ML estimates for known or invented materials

| Compound | Theory | Remark | Formation energy relative to the pure elements [eV/atom] |
|---|---|---|---|
| melt-quenched amorphous W–Si (76 at.% W and 24 at.% Si) | ML-r²SCAN | a learned potential made the glass | 0.21 |
| amorphous Al70Nb30 oxide | ML-r²SCAN+rVV10 | a learned potential made the glass | -3.09 |